Surrogate-model predictions

Within ML-r2SCAN+rVV10, Fm-3m ScS(100) on F-43m AlAs(110) (remark: this method failed a lab check: work of separation) is found to have a work of separation of 0.56 J/m^2.
a bcc V(100)/cubic Xe(111) stack was studied in ML-r2SCAN+rVV10 (remark: this method failed a lab check: work of separation), where its work of separation equals 0.21 J/m^2.